{"compound": "monolayer ZrSe3 on TaN(110)", "method": "ML-r2SCAN+rVV10 with HSE06 band edges", "remark": "this method failed a lab check", "n-type Schottky barrier [eV]": 0.09}
{"compound": "RhPS", "space_group": "Pbca, No. 61", "system": "Va_P defect", "method": "ML-r2SCAN with HSE06 band edges", "remark": "further charges may be stable", "trap level E_t − E_v (+/0) [eV]": 1.00}
{"compound": "Ca₄AuSb₂", "space_group": "I4̄2d, No. 122", "system": "(110) surface plane", "method": "ML-r2SCAN", "E_vac − E_F [eV]": 3.18}
{"compound": "SnO₂(100)/Pd(111) interface", "method": "ML-r2SCAN+rVV10 with HSE06 band edges", "n-type Schottky barrier [eV]": 0.09}
{"compound": "Zr₂CrB₆", "space_group": "P6/mmm, No. 191", "method": "ML-r2SCAN", "plasma frequency [eV]": 3.48}
{"compound": "1L InSe/Ag(111) interface", "method": "ML-r2SCAN+rVV10", "unrelaxed interfacial cleavage energy [J/m^2]": 0.59}
{"compound": "amorphous SiO₂/HfO₂ with a mixed-oxide dipole layer (75% Tb, 25% Ga)", "method": "ML-r2SCAN", "remark": "a learned potential made the glass; this method failed a lab check; the HfO2 is largely crystalline", "shift in threshold voltage [V]": -0.321}
{"compound": "Nb₆Te₂SeO₂₄", "space_group": "Pm, No. 6", "method": "ML-r2SCAN+rVV10", "shear modulus G [GPa]": 48.9}